compound & theory & barrier height Φ_Bn [eV] \\
\hline
pseudobrookite-type Ta3N5 (110)–Zr (0001) interface & ML-r2SCAN+rVV10 with HSE06 band edges & 0.2 \\
orthorhombic perovskite-type LaScO3 (001)–Ca (111) interface & ML-r2SCAN+rVV10 with HSE06 band edges & 1.3 \\
scheelite-type PbWO4 (101)–Rh (111) interface & ML-r2SCAN+rVV10 with HSE06 band edges & 2.2 \\
TiO2-ended cubic perovskite-type BaTiO3 (001)–Al3Sc (111) interface & ML-r2SCAN+rVV10 with HSE06 band edges & -0.1 \\